Estimates from a network trained on simulations for possibly hypothetical materials (not simulated directly):

## silver magnesium aluminum telluride AgMg2AlTe4 in #121, yttrium replacing magnesium
ML-r2SCAN+rVV10 with HSE06 band edges results
remark: further charges may be stable
(+/0) level relative to the valence band maximum: 2.07 eV

## ordered CdTe0.25Se0.75 in #25, indium replacing cadmium
ML-HSE06 results
remark: further charges may be stable
(+/0) level relative to the valence band maximum: 1.29 eV

## zirconium selenide ZrSe2 in #164, fluorine replacing selenium
ML-HSE06 results
remark: further charges may be stable
(+/0) level relative to the valence band maximum: 0.94 eV

## sodium praseodymium oxide NaPrO2 in #14, calcium replacing sodium
ML-DD-RSH-CAM results
remark: further charges may be stable; 4f levels left out
(+/0) level relative to the valence band maximum: 5.79 eV